| formula | space group | system | functional | result |
|---|---|---|---|---|
| orthorhombic InTe3(010) surface | No. 63 | - | an ML model of the study of adsorption in HSE06 (starting from r²SCAN's structures) | E_ads(N) from HSE06 2.33 eV |
| cubic Hf6GaPb(111) surface | No. 225 | - | ML-RPBE | adsorption energy of atomic carbon at the GGA-RPBE level 0.42 eV |
| tetragonal RuOs3O8(101) surface | No. 142 | - | ML-RPBE | adsorption energy of atomic hydrogen at the GGA-RPBE level -0.73 eV |
| monoclinic BaSi2As2(210) surface | No. 10 | - | ML-RPBE | adsorption energy of atomic carbon at the GGA-RPBE level 3.54 eV |
| monoclinic La2NiTe2(001) surface | No. 11 | - | an ML model of the study of adsorption in HSE06 (starting from r²SCAN's structures) | E_ads(S) from HSE06 -1.99 eV |
| orthorhombic CaPd2Ge(021) surface | No. 62 | - | an ML model of the study of adsorption in HSE06 (starting from r²SCAN's structures) | E_ads(H) from HSE06 -0.48 eV |
| hexagonal Cu2Ni2GeAs2(10-12) surface | No. 187 | - | an ML model of the study of adsorption in HSE06 (starting from r²SCAN's structures) | E_ads(F) from HSE06 -0.21 eV |
| triclinic BaSrGa2Se5(010) surface | No. 2 | - | an ML model of the study of adsorption in HSE06 (starting from r²SCAN's structures) | E_ads(O) from HSE06 1.55 eV |
| tetragonal TiTaC2(101) surface | No. 131 | - | ML-BEEF-vdW, on RPBE's structures | CO adsorption energy (BEEF-vdW) -1.20 eV |
| orthorhombic Co2Ir(010) surface | No. 62 | - | an ML model of the study of adsorption in HSE06+D4 (starting from r²SCAN's structures) | E_ads of OH (HSE06+D4) -0.36 eV |
| SbB3O6 | C2 | (20-1) surface | an ML model of the study of adsorption in HSE06 (starting from r²SCAN's structures) | E_ads of OH (HSE06) 1.80 eV |
| hexagonal TcCr3(21-30) surface | No. 194 | - | ML-RPBE | adsorption energy of CO calculated with the RPBE functional -1.90 eV |
| triclinic Lu2Co3Ru(110) surface | No. 1 | - | ML-RPBE | adsorption energy of CH3 calculated with the RPBE functional 0.20 eV |
| SrTaAs | P63/mmc | (10-12) surface | ML-r2SCAN | E_ads of CH3 (r2SCAN) -0.25 eV |
| rhombohedral Ti2VCN2(0001) surface | No. 160 | - | ML-r2SCAN | adsorption energy E_ads of O at the r2SCAN level -1.74 eV |
| Tl2CuCrS4 | Fddd | (010) surface | ML-RPBE | adsorption energy of atomic oxygen at the GGA-RPBE level 1.67 eV |